| crystal | space group | functional | estimated absorption threshold measured from the band-gap energy [eV] |
|---|---|---|---|
| HfTiZn2As4O16 | P21/m, No. 11 | ML-r2SCAN shifted to the HSE06 gap | 0.177 |
| Ge3Te2SeS12 | P-3, No. 147 | ML-r2SCAN+rVV10 shifted to the HSE06 gap | 0.178 |
| Ca5NiO6 | C2/m | ML-r2SCAN shifted to the HSE06 gap | 0.089 |
| sodium tetrachlorocobaltate(II) (Na2CoCl4) | P32, No. 145 | ML-r2SCAN+U shifted to the HSE06 gap | 0.075 |
| Ce3(RuO3)2Br3 | P63/m, No. 176 | ML-r2SCAN+U shifted to the HSE06 gap | 0.047 |
| TaSbS2O7 | C2/c | ML-r2SCAN shifted to the HSE06 gap | 0.131 |
| Rb3As2O6 | R-3, No. 148 | ML-r2SCAN shifted to the HSE06 gap | 0.172 |
| Ba8Na4Ga2O13 | P1, No. 1 | ML-r2SCAN+rVV10 shifted to the HSE06 gap | 0.200 |